BaMgGeS4 (Fdd2, #43) was studied in ML-HSE06, where its estimated band-gap energy equals 3.9 eV.

GaP0.3125Sb0.6875/In0.125Al0.125Ga0.75P on InAs(001) was studied in ML-HSE06 + spin-orbit coupling (remark: this method failed a lab check), where its band offset VBM(first layer) − VBM(second layer) equals 0.4 eV.

R-3m GaGeTe(0001) on P42/mnm FeGa3(101) was studied in ML-r2SCAN+rVV10 (remark: this method failed a lab check), where its ideal work of separation (W_sep) equals 0.6 J/m2.

Within ML-r2SCAN, indium tellurate (P321, #150) is found to have an incompressibility of 164 GPa.